Task: estimate the ML-r²SCAN result for the VN/ZnO (0001) interface.
Answer: interfacial energy per unit area (γ$_{int}$) -0.84 J m⁻²